A fitted model's guesses for known or invented materials (not first-principles results).

formula & method & remark & static dielectric constant \\
\hline
amorphous Sn57Y27W16 oxide & ML-r²SCAN & a learned potential made the glass & 15.7 \\
amorphous Cu68Sc32 oxide & ML-r²SCAN & a learned potential made the glass & 16.2 \\
a-Sb₂₉Se₅₉S₁₂ & ML-r²SCAN & a learned potential made the glass & 22.2 \\
a-(In₂O₃)₀.₆₈₅(Al₂O₃)₀.₁₁₇(SiO₂)₀.₁₉₈ & ML-r²SCAN & a learned potential made the glass & 13.9 \\
a-(TiO₂)₀.₅₅₅(SiO₂)₀.₃₉₈(Ta₂O₅)₀.₀₄₇ & ML-r²SCAN & a learned potential made the glass & 12.2 \\
71.4GeO$_2$–11.3Al$_2$O$_3$–7.7B$_2$O$_3$–9.5TiO$_2$ glass (mol%) & ML-r²SCAN & a learned potential made the glass & 6.45 \\
a-(HfO₂)₀.₆₈₈(TiO₂)₀.₁₇₇(ZrO₂)₀.₀₉₄(La₂O₃)₀.₀₄₂ & ML-r²SCAN & a learned potential made the glass & 21.4 \\
a-(SnO₂)₀.₆₉(WO₃)₀.₁₆(SiO₂)₀.₁₅ & ML-r²SCAN & a learned potential made the glass & 12.4 \\